Estimated by a model fitted to DFT

{"formula": "Ca-terminated CaSnO3 (010) (orthorhombic perovskite type)/CuAu (101) interface", "xc": "ML-r²SCAN+rVV10", "remark": "this method failed a lab check: a work of adhesion's change between two substrates", "interfacial work of separation [J/m2]": 0.93}
{"formula": "CoSi (110) (FeSi type)/Ni (001) interface", "xc": "ML-r²SCAN+rVV10", "remark": "this method has passed no lab check, and failed one on pairs that react", "interfacial work of separation [J/m2]": 4.18}
{"formula": "RhTe (10-10) grown on PtSi (011)", "xc": "ML-r²SCAN+rVV10", "interfacial work of separation [J/m2]": 1.94}
{"formula": "LaSb (100) grown on LiI (100)", "xc": "ML-r²SCAN+rVV10", "remark": "this method failed a lab check: work of separation", "interfacial work of separation [J/m2]": 0.31}
{"formula": "LaSeF (10-10) grown on AgGaSe2 (110)", "xc": "ML-r²SCAN+rVV10", "interfacial work of separation [J/m2]": 0.47}
{"formula": "LaSF (101) grown on LiCoO2 (10-14)", "xc": "ML-r²SCAN+rVV10", "interfacial work of separation [J/m2]": 0.56}
{"formula": "Immm Ti3B4(001) on P63/mmc Ti2GaN(10-10)", "xc": "ML-r²SCAN+rVV10", "interfacial work of separation [J/m2]": 2.69}
{"formula": "Sr2Ru3O10 (100) grown on Cu3Sn (100)", "xc": "ML-r²SCAN+rVV10", "interfacial work of separation [J/m2]": 1.33}
{"formula": "Pm-3m LuMg(100) on Pnma Ca2SiO4(100)", "xc": "ML-r²SCAN+rVV10", "remark": "this method failed a lab check: work of separation", "interfacial work of separation [J/m2]": 1.11}
{"formula": "NiSi2 (111) grown on BaO2H2 (001)", "xc": "ML-r²SCAN+rVV10", "remark": "this method failed a lab check: work of separation", "interfacial work of separation [J/m2]": 1.06}
{"formula": "CoPt (001) grown on Ta4AlC3 (0001)", "xc": "ML-r²SCAN+rVV10", "interfacial work of separation [J/m2]": 5.78}
{"formula": "PdTe (10-10) grown on Ge (100)", "xc": "ML-r²SCAN+rVV10", "remark": "this method failed a lab check: work of separation", "interfacial work of separation [J/m2]": 1.17}